Task: estimate the ML-r2SCAN+rVV10 result for the RuO2(110)/Ti(0001) interface (remark: this method failed a lab check).
Answer: min(W_sep, 2γ_metal) 4.58 J m⁻²

Task: estimate the ML-r2SCAN result for orthorhombic Rb2ScMoO8P (#73).
Answer: constant-volume specific heat capacity at 298 K 0.501 J/g·K

Q: What does ML-r2SCAN+U shifted to the HSE06 gap give for monoclinic MoPtPb4O8 (#12)?
A: The direct optical absorption onset E_onset at 10 μm⁻¹ is 3.10 eV.

Q: What does ML-GW (G0W0@r2SCAN) give for tetragonal AgAsN2 (#122)?
A: The estimated minimum vertical band gap in the presence of SOC is 2.05 eV.

Q: What does ML-r2SCAN+rVV10 give for R-3m RbErO2(0001) grown on Immm V3B4(112)?
A: The d_min (film–substrate) is 3.35 Å.

Q: What does ML-r2SCAN give for Sc2AgIn (Fm-3m)?
A: The reflectance R(λ_dip) is 37.9 %.

Q: What does ML-r2SCAN+rVV10 with HSE06 band edges give for a Sb interstitial (Sb_i) in cubic Sn7GeSb8 (#216) (remark: further charges may be stable)?
A: The (+/0) defect level below the bottom of the conduction band is 0.16 eV.

Q: What does ML-r2SCAN+U give for triclinic Mg2GeNbO6 (#1)?
A: The rate of change of the band gap with pressure is -7 meV/GPa.

Q: What does ML-r2SCAN+rVV10 with HSE06 band edges give for Fm-3m SrTe(100) on an Amm2 BaTiO3(010) substrate?
A: The Ec(SrTe) - Ec(BaTiO3) is 1.35 eV.

Q: What does ML-r2SCAN+rVV10 give for the MgGa2O4(001)/Pb(111) interface (remark: this method failed a lab check)?
A: The Young's contact angle is 94 °.

Q: What does ML-r2SCAN give for CoOs3As4 (Im-3m)?
A: The Young's modulus is 204 GPa.

Task: estimate the ML-r2SCAN result for orthorhombic BeZn24Mg11O36 (#42).
Answer: estimated band-gap energy (incl. SOC) 1.95 eV

Q: What does ML-r2SCAN give for Hf4CoBi2As (Cc)?
A: The estimated band-gap energy (incl. SOC) is 0.00 eV.

Task: estimate the ML-r2SCAN+rVV10 result for orthorhombic C4BrN4Cl3 (#64).
Answer: DFT+SOC formation energy 0.03 eV per atom

Q: What does ML-r2SCAN give for tetragonal Rh7Bi2Zn3Sc3La5 (#99)?
A: The volume-specific absorption cross-section σ_abs/V of a small sphere in H₂O (400–700 nm) is 13.9 μm²/μm³.

Q: What does ML-r2SCAN+U give for NiGeF6 (R-3)?
A: The constant-volume specific heat capacity at 298 K is 0.646 J/g·K.